Estimated by a model fitted to DFT

Task: estimate the ML-estimated r2SCAN+rVV10 result for the Be(10-11) (P6_3/mmc)/Cu3Au(110) (Pm-3m) interface.
Answer: separation work 3.19 J m-2

Task: estimate the ML-estimated r2SCAN+rVV10 result for Sn(100) on a TaN-terminated Ta2N(10−11) (ε-Fe2N structure) substrate (remark: this method has passed no lab check, and failed one on pairs that react).
Answer: ideal work of separation (W_sep) 1.89 J m-2

Q: What does ML-estimated r2SCAN+rVV10 give for the Nb3Sn(110) (Pm-3n)/Bi2Ir2O7(110) (Fd-3m) interface?
A: The separation work is 5.08 J m-2.

Q: What does ML-estimated r2SCAN+rVV10 give for P6/mmm NbB2(10-11) on Pm-3m Na3OCl(110) (remark: this method failed a lab check: work of separation)?
A: The separation work is 0.95 J m-2.

Q: What does ML-estimated r2SCAN+rVV10 give for the Co2FeSi(110) (Fm-3m)/InPO4(112) (Cmcm) interface (remark: this method failed a lab check: work of separation)?
A: The separation work is 1.35 J m-2.

Task: estimate the ML-estimated r2SCAN+rVV10 result for the ZnF2(101) (P4_2/mnm)/LiF(100) (Fm-3m) interface.
Answer: separation work 0.54 J m-2

Q: What does ML-estimated r2SCAN+rVV10 give for the ZrH2(101) (I4/mmm)/SrSn(010) (Cmcm) interface?
A: The separation work is 0.87 J m-2.

Task: estimate the ML-estimated r2SCAN+rVV10 result for the SmRh(110) (Pm-3m)/BiOF(001) (P4/nmm) interface (remark: this method failed a lab check: work of separation).
Answer: separation work 1.4 J m-2

Task: estimate the ML-estimated r2SCAN+rVV10 result for the W2C(101) (Pbcn)/Y2C(0001) (R-3m) interface.
Answer: separation work 3.32 J m-2

Q: What does ML-estimated r2SCAN+rVV10 give for P-6m2 MoC(11-20) on P-62m Pd2Si(0001)?
A: The separation work is 3.45 J m-2.

Task: estimate the ML-estimated r2SCAN+rVV10 result for the InP(111)B (F-43m)/LaOF(101) (P4/nmm) interface.
Answer: separation work 0.7 J m-2

Task: estimate the ML-estimated r2SCAN+rVV10 result for the Ru(10-11) (P6_3/mmc)/CoPt(001) (P4/mmm) interface.
Answer: separation work 4.92 J m-2

Q: What does ML-estimated r2SCAN+rVV10 give for Mg(0001) on a Nb2C(01−12) (anti-CdI2 structure) substrate (remark: this method has passed no lab check, and failed one on pairs that react)?
A: The ideal work of separation (W_sep) is 2.3 J m-2.

Q: What does ML-estimated r2SCAN+rVV10 give for Fm-3m ErAs(100) on P4/mmm TaRu(101)?
A: The separation work is 2.53 J m-2.

Q: What does ML-estimated r2SCAN+rVV10 give for the Nb3S4(10-10) (P6_3/m)/Ga2O3(10-11) (R-3c) interface (remark: this method failed a lab check: work of separation)?
A: The separation work is 1.53 J m-2.

Task: estimate the ML-estimated r2SCAN+rVV10 result for the IrO2(100) (P4_2/mnm)/Ir(110) (Fm-3m) interface.
Answer: separation work 3.26 J m-2